Ti on O's site in CaSn(SO4)3 [R3] was studied in an ML model of the study of a defect (r2SCAN, against HSE06's band edges) (remark: further charges may be stable), where its E_form (mid-gap Fermi level, growth conditions favoring the defect) equals 4.82 eV. SnZn15Cu32O64 [I-4] was studied in ML-r2SCAN+U, where its formation energy equals -0.93 eV atom⁻¹. amorphous SiO2/HfO2 with a mixed-oxide dipole layer (50% Gd, 50% Th) was studied in ML-DFT (r2SCAN) (remark: a learned potential made the glass; this method failed a lab check; the HfO2 is largely crystalline), where its V_t shift equals -0.404 V. Within ML-DFT (r2SCAN), the Ni–Sb antisite pair in CrNi2Sb [P4/nmm] (charge: 0) is found to have a ΔE for site exchange of a nearby atom pair of 2.24 eV. Ag2SiO2Se [Cmc21] was studied in ML-HSEsol, where its electronic contribution to the dielectric constant equals 4.54. Within ML-r2SCAN with HSE06's shift, amorphous Si57Ti34Al9 oxide (remark: a learned potential made the glass; this method failed a lab check) is found to have an estimated Tauc bandgap E_g of 4.63 eV. A (31-1) slab of Hg28Be4Mg8Te5S35 [C2/m] was studied in ML-r2SCAN+rVV10, where its surface energy equals 0.45 J/m2. Within ML-DFT (r2SCAN), W2Te3 [P4/nmm] is found to have a ρ(300 K) of 127 μΩ·cm. Within ML-r2SCAN+rVV10, CaTlBrCl2 [Cmcm] is found to have an effective mass of holes of 1.83 m_0. Within ML-r2SCAN+rVV10, InCdAsTe [I212121] is found to have a bulk modulus B_0 of 48.8 GPa. La7Tl6Ge2Sb7Mo7O49 [P212121] was studied in ML-hybrid DFT (HSE06), where its estimated energy band gap equals 3.00 eV. Within ML-r2SCAN+rVV10 with HSE06 band edges, the Au(111) (Fm-3m)/B6P(01-12) (R-3m) interface (remark: this method failed a lab check) is found to have an E_c − E_F at the interface of 1.56 eV.